# A fitted model's guesses (not simulated directly)

ML-r2SCAN run on SrRh6Sn6 (No. 71) finished: plasma frequency = 3.32 eV